Compound & Space group & Functional & Estimated volume deformation potential of the band gap aV [eV] \\
\hline
NaLa(BH4)4 & C2221, orthorhombic & ML-r2SCAN & 1.13 \\
GeTa2O6 & R3, rhombohedral & ML-r2SCAN & 1.63 \\
Cu2GeSiO6 & Pmma & ML-r2SCAN+U & 0.05 \\
TeSeO4 & Cc, monoclinic & ML-r2SCAN & -0.08 \\
Ti2PS10 & P21212, orthorhombic & ML-r2SCAN+rVV10 & 0.57 \\
CoScTeO6 & C2/c, monoclinic & ML-r2SCAN+U & -1.79 \\
Ba2YSbO6 & Fm-3m & ML-r2SCAN & -10.98 \\
Mn4Y4Se5S5 & Cm, monoclinic & ML-r2SCAN+rVV10 & 3.84 \\
LaCuSeS & P21/c, monoclinic & ML-r2SCAN & 0.92 \\
SnSbBS4 & P21, monoclinic & ML-r2SCAN+rVV10 & 3.41 \\
(NH4)2TiCl6 & Fm-3m, cubic & ML-r2SCAN+rVV10 & 0.87 \\
LiAc(BH4)4 & Cmcm & ML-r2SCAN & 2.23 \\
Ni2Ag8Ge6Mo3F36 & R-3, rhombohedral & ML-r2SCAN+U & -0.29 \\
lead zirconium palladium oxide (Pb5Zr3Pd2O15) & R3m, rhombohedral & ML-r2SCAN & -0.09 \\
Ti2Si6CO18 & I-42d & ML-r2SCAN & -2.68 \\
Cs6KTl2Sb3 & P-42m & ML-r2SCAN+rVV10 & -0.61 \\
SrTaSbO6 & P-31c, trigonal & ML-r2SCAN & -1.74 \\
Ca2SbAsF14 & P-1, triclinic & ML-r2SCAN & 0.05 \\
copper thorium sulfide (CuThS3) & P21/m, monoclinic & ML-r2SCAN+rVV10 & 2.04 \\
HGeON & Pmc21, orthorhombic & ML-r2SCAN & -4.02 \\
gallium molybdenum oxide (Ga2Mo4O9) & C2/c, monoclinic & ML-r2SCAN+U & -3.43 \\
Co(ClO3)2 & P21, monoclinic & ML-r2SCAN & 0.55 \\
PtGa2SiS6 & P-1, triclinic & ML-r2SCAN+rVV10 & 1.25 \\
MnFeSiO5 & Pnnm, orthorhombic & ML-r2SCAN+U & 1.59 \\
Ge2SiS6 & C2/c, monoclinic & ML-r2SCAN+rVV10 & 0.06 \\
CaV2SO8 & C2/m & ML-r2SCAN & 0.32 \\
CsRb2BP2 & C2/c, monoclinic & ML-r2SCAN+rVV10 & -0.85 \\
intermetallic Cs2Al3 & I4/mmm, tetragonal & ML-r2SCAN & -0.38 \\
Ba3CaCr2Mo2O12 & P213, cubic & ML-r2SCAN+U & 0.72 \\
Sr3LaWN5 & P21 & ML-r2SCAN & -0.66 \\
Au2SeS2 & Immm, orthorhombic & ML-r2SCAN & 0.97 \\
Sn14H12InN2O4S & P-1 & ML-r2SCAN+rVV10 & 2.82 \\